Surrogate-model predictions for materials that may not exist (not simulated directly)

KSr2P (R-3m)
functional: ML-r²SCAN+D4
predicted band gap: 0.00 eV

Li4RhIn(12-2) surface (P21/m)
functional: ML-r2SCAN
surface energy: 0.75 J/m2

CsRbLi4As2 (Pmm2)
functional: ML-r²SCAN+rVV10
predicted band gap: 0.96 eV

rock-salt InTe (111)/monoclinic ZrSe3 (001) interface
functional: ML-r²SCAN+rVV10 with HSE06 band edges
remark: this method failed a lab check
electron barrier: 0.24 eV